Estimates, from a fitted model

compound | ML-estimated band gap [electronvolts]
Mg2GaSbSe5 1.9
Sn0.32Pb0.68Se 0.08
Cs2HfAg2O4 3.0
K3Na3V2S8 2.1
FeAs3O9 2.9
Ge3Bi2.94La0.06O10.5 3.5
Sr0.75Ba0.25Nd2O4 4.8
Ca3Y2Si3S12 3.3
orthorhombic K2SCl5O [Pnma, orthorhombic] 3.0
LiH3(SO3)2 6.8
Dy2Lu6BeS13 2.5
CaAg8As3C5O15 3.2
Se0.98Hg0.02 1.8
SnCH5Br0.26I2.74N2 1.6
Ag2NiSi3S8 1.9
Na2ZnF4 7.7